Estimates from a network trained on simulations for materials that may not exist (not calculations):

We ran ML-r2SCAN+D3 on amorphous germanium-arsenic-antimony-tellurium-selenium (16 at.% Ge, 24 at.% As, 12 at.% Sb, 34 at.% Te and 14 at.% Se) (remark: a learned potential made the glass) and found that its E_form is 0.03 eV per atom. We ran ML-HSE06 + SOC on the Ga0.4375Al0.5625N–Ga0.875In0.125N heterointerface, pseudomorphic on GaN(0001) (remark: this method failed a lab check) and found that its VBO (first layer relative to the second layer) is -0.52 eV.